Rough figures, taken from calculations and perturbed at random

The W_In substitutional defect paired with a single Zn vacancy at nearest-neighbour distance in InGaZnO4 (P2/m) (an ordered alloy) was studied in approximate HSE06, where its charge-conserving binding energy for W_In(+2) + v_Zn(-2) → W_In–v_Zn(0) equals 1.62 eV.
The 1NN complex of a single Si vacancy with Cl substituting for C in 4H-SiC was studied in approximate HSE06 (remark: v_Si can rearrange into a lower defect), where its pair binding energy (Cl_C(+1) + v_Si(-2) → Cl_C–v_Si(-1)) equals 6.79 eV.
Mg occupying one Ga site immediately neighbouring the Mn-on-Ga substitution in wurtzite GaN was studied in approximate HSE06, where its binding energy associated with Mg_Ga(-1) + Mn_Ga(+2) → Mg_Ga–Mn_Ga(+1) equals 1.33 eV.
P on Si's site next to Y on Hf's site in zircon-type HfSiO4 was studied in approximate HSE06, where its reaction energy gain for P_Si(+1) + Y_Hf(-1) → P_Si–Y_Hf(0) equals 0.84 eV.
A single H interstitial next to the La_Zr substitutional defect in monoclinic ZrO2 was studied in approximate HSE06 (remark: the host may rearrange around La_Zr–H_i(+2); the host may rearrange around La_Zr(+1)), where its pair binding energy (La_Zr(+1) + H_i(+1) → La_Zr–H_i(+2)) equals -0.25 eV.
Y substituting for Hf and a single Ti atom replacing Hf side by side in polar orthorhombic HfO2 was studied in approximate HSE06, where its binding energy of the neutral pair equals 0.27 eV.
Within approximate HSE06, a Mg_Zn substitution paired with a Li interstitial in wurtzite ZnO is found to have a charge-conserving binding energy for Mg_Zn(0) + Li_i(+1) → Mg_Zn–Li_i(+1) of -0.31 eV.
Within approximate HSE06, interstitial C next to interstitial N in diamond cubic Si (Fd-3m) is found to have a binding energy for E_F pinned at the valence band's top of 2.64 eV.
Within approximate HSE06, the C_O-F_O pair in α-Al2O3 is found to have a binding energy of the complex formed via C_O(0) + F_O(+1) → C_O–F_O(+1) of 0.49 eV.
Within approximate HSE06, a complex of the V_As defect and the Si-on-Al substitution at nearest-neighbour separation in zinc-blende AlAs (F-43m) (remark: Si_Al–v_As can rearrange into a lower defect) is found to have a binding energy (attraction positive) for Si_Al(+1) + v_As(+1) → Si_Al–v_As(+2) of -0.15 eV.
A single H interstitial next to one Al atom in place of a host Ge atom in quartz-type GeO2 was studied in approximate HSE06, where its binding energy at E_F = the host's own trapped hole's level equals -0.14 eV.
Within approximate HSE06, the O-on-S substitution as a nearest neighbour of P substituting for S in 2H-MoS2 (P63/mmc) is found to have a binding energy (positive if they attract) (O_S(0) + P_S(-1) + h⁺ → O_S–P_S(0)) of 0.33 eV.
A vacancy on the Al site next to an O vacancy in rhombohedral LaAlO3 (R-3c) was studied in approximate HSE06, where its binding energy evaluated at mid-gap equals 2.21 eV.
Ga on As's site next to Te on As's site in zinc-blende GaAs was studied in approximate HSE06, where its binding energy of the 0 complex equals 0.4 eV.
C at a site normally held by B in the first coordination shell of a vacancy on the B sublattice in c-BN was studied in approximate HSE06, where its pair binding energy (C_B(+1) + v_B(-1) → C_B–v_B(0)) equals 1.2 eV.
A complex of substitutional F on the O sublattice and a missing Be atom in wurtzite BeO was studied in approximate HSE06, where its energy released by the reaction F_O(+1) + v_Be(-1) → F_O–v_Be(0) equals 2.01 eV.